According to ML-r²SCAN+rVV10, V(110) on TiC(001) (rock salt structure) (remark: this method failed a lab check) has a work of separation of 4.19 J/m².
At the ML-r²SCAN+rVV10 level, Sn(100)/PtSi(011) (remark: this method failed a lab check) shows a work of separation of 1.50 J/m².
At the ML-r²SCAN+rVV10 level, Pb(111)/Ta-terminated Ta₂B(001) (remark: this method failed a lab check) shows a work of separation of 2.56 J/m².
According to ML-r²SCAN+rVV10, Cr(110)/LiCl(001) (remark: this method failed a lab check) has a work of separation of 0.47 J/m².
According to ML-r²SCAN+rVV10, Ag(001) on AlN(11−20) (wurtzite structure) (remark: this method failed a lab check) has a work of separation of 1.20 J/m².
At the ML-r²SCAN+rVV10 level, Cr(110)/BeAl₂O₄(100) (remark: this method failed a lab check) shows a work of separation of 1.92 J/m².
According to ML-r²SCAN+rVV10, Pd(001) on Li2O(111) (antifluorite structure) (remark: this method failed a lab check) has a work of separation of 0.96 J/m².
According to ML-r²SCAN+rVV10, Nb(110)/Mo-terminated Mo₃Si(110) (remark: this method failed a lab check) has a work of separation of 4.64 J/m².
At the ML-r²SCAN+rVV10 level, Pd(111) on OsB2(110) (ruthenium diboride structure) (remark: this method failed a lab check) shows a work of separation of 4.07 J/m².
At the ML-r²SCAN+rVV10 level, Ru(0001)/rutile-structured TiO₂(101) (remark: this method failed a lab check) shows a work of separation of 1.78 J/m².
At the ML-r²SCAN+rVV10 level, In(101)/Si₂N₂O(010) (remark: this method failed a lab check) shows a work of separation of 1.19 J/m².
At the ML-r²SCAN+rVV10 level, CuZn(110)/Li₃PO₄(110) (remark: this method failed a lab check) shows a work of separation of 0.43 J/m².
At the ML-r²SCAN+rVV10 level, TiN(001)/MoN(101̄0) (remark: this method failed a lab check) shows a work of separation of 2.14 J/m².
According to ML-r²SCAN+rVV10, Pt(001)/W₂C(101) (remark: this method failed a lab check) has a work of separation of 4.72 J/m².
According to ML-r²SCAN+rVV10, Cu₃Au(111)/PbWO₄(001) (remark: this method failed a lab check) has a work of separation of 0.60 J/m².
At the ML-r²SCAN+rVV10 level, Pb(111)/Li₂O(110) (remark: this method failed a lab check) shows a work of separation of 0.53 J/m².
According to ML-r²SCAN+rVV10, Ti(0001)/B₂O₃(011̄1) (remark: this method failed a lab check) has a work of separation of 1.57 J/m².
According to ML-r²SCAN+rVV10, K(110)/rutile-structured TiO₂(100) (remark: this method failed a lab check) has a work of separation of 0.93 J/m².
According to ML-r²SCAN+rVV10, Rh(001)/LaAlO₃(101̄0) (remark: this method failed a lab check) has a work of separation of 1.46 J/m².
According to ML-r²SCAN+rVV10, Cu(111)/Zr-terminated SrZrO₃(010) (remark: this method failed a lab check) has a work of separation of 1.14 J/m².
At the ML-r²SCAN+rVV10 level, Rh(001)/TiB(210) (remark: this method failed a lab check) shows a work of separation of 5.47 J/m².
According to ML-r²SCAN+rVV10, Sb(0001)/HfSiO₄(100) (remark: this method failed a lab check) has a work of separation of 0.35 J/m².
According to ML-r²SCAN+rVV10, TiAl(101)/LiYF₄(101) (remark: this method failed a lab check) has a work of separation of 0.66 J/m².
According to ML-r²SCAN+rVV10, Sn(100) on Al2SiO5(001) (andalusite structure) (remark: this method failed a lab check) has a work of separation of 0.55 J/m².
According to ML-r²SCAN+rVV10, Mg(0001)/Sc₂O₃(110) (remark: this method failed a lab check) has a work of separation of 0.82 J/m².
At the ML-r²SCAN+rVV10 level, Fe(110)/RuO₂(110) (remark: this method failed a lab check) shows a work of separation of 3.33 J/m².
According to ML-r²SCAN+rVV10, Cr(110)/CdF₂(111) (remark: this method failed a lab check) has a work of separation of 1.64 J/m².
At the ML-r²SCAN+rVV10 level, Pd(111)/B-terminated VB₂(0001) (remark: this method failed a lab check) shows a work of separation of 3.99 J/m².
According to ML-r²SCAN+rVV10, Ce(001)/Pd-terminated PdCoO₂(0001) (remark: this method failed a lab check) has a work of separation of 5.38 J/m².
At the ML-r²SCAN+rVV10 level, Sn(100)/CeO₂(111) (remark: this method failed a lab check) shows a work of separation of 0.82 J/m².
At the ML-r²SCAN+rVV10 level, Ba(110)/Al-terminated Ti₂AlC(0001) (remark: this method failed a lab check) shows a work of separation of 1.46 J/m².